ML estimates for materials that may not exist

Crystal  Symmetry  System  Functional  Remark  Result
Ca2MgGeS4  No. 156  sulfur self-interstitial  ML-r2SCAN+rVV10 with HSE06 band edges  further charges may be stable  (+/0) thermodynamic transition level below the conduction band edge 1.8 eV
PtMg2GeSi  No. 107  -  ML-r2SCAN meta-GGA  -  ε″(633 nm) 18